Surrogate-model predictions

| Compound | Functional | Remark | Result |
|---|---|---|---|
| ZnAl$_2$S$_4$(100) deposited on Y$_2$Ge$_2$O$_7$(001) | estimated r2SCAN+rVV10 | - | work of separation per unit area 1.62 J/m2 |
| Ti$_2$GaN(0001) deposited on RuO$_2$(101) | estimated r2SCAN+rVV10 | - | work of separation per unit area 5.85 J/m2 |
| Tb(10$\bar{1}$1) deposited on Hf$_2$N$_2$S(0001) | estimated r2SCAN+rVV10 | this method failed a lab check: work of separation | work of separation per unit area 2.97 J/m2 |
| ScPd$_3$(110) deposited on LaPt$_2$(110) | estimated r2SCAN+rVV10 | - | work of separation per unit area 3.67 J/m2 |
| Pm-3m ZrIr3(111) on C2/c SrGa4O7(100) | estimated r2SCAN+rVV10 | this method failed a lab check: work of separation | work of separation per unit area 2.82 J/m2 |
| Be(10$\bar{1}$0) deposited on TiAl(101) | estimated r2SCAN+rVV10 | - | work of separation per unit area 3.41 J/m2 |
| Zr(0001) deposited on Mo$_5$Si$_3$(110) | estimated r2SCAN+rVV10 | - | work of separation per unit area 4.04 J/m2 |
| Fm-3m Co2MnSi(111) on P63mc InN(10-10) | estimated r2SCAN+rVV10 | this method failed a lab check: work of separation | work of separation per unit area 2.7 J/m2 |
| V$_3$Sn(110) deposited on Zr$_5$Te$_6$(11$\bar{2}$0) | estimated r2SCAN+rVV10 | - | work of separation per unit area 3.27 J/m2 |
| P42/mnm MoO2(001) on I4/mcm Nb5Ge3(110) | estimated r2SCAN+rVV10 | - | work of separation per unit area 3.3 J/m2 |
| TlF$_3$(010) deposited on Ca$_2$SnO$_4$(010) | estimated r2SCAN+rVV10 | - | work of separation per unit area 1.56 J/m2 |
| interface between Al(001) and N-terminated tungsten carbide-type TaN(0001) | estimated r2SCAN+rVV10 | this method has passed no lab check, and failed one on pairs that react | interface separation energy 4.77 J/m2 |